Machine-learning estimates, not calculations

{"formula": "cubic LaH2(111) covered by cubic V3Sb(111)", "xc": "ML-r2SCAN+rVV10", "separation work [J m-2]": 2.47}
{"formula": "rhombohedral CaUO4(01-12) covered by β-Co(111)", "xc": "ML-r2SCAN+rVV10", "remark": "this method failed a lab check: work of separation", "separation work [J m-2]": 1.85}
{"formula": "tetragonal Cu2ZnGeS4(001) covered by tetragonal Sr2TiO4(001)", "xc": "ML-r2SCAN+rVV10", "separation work [J m-2]": 0.94}
{"formula": "D0a Cu3Al(100) covered by tetragonal TiH2(112)", "xc": "ML-r2SCAN+rVV10", "separation work [J m-2]": 2.18}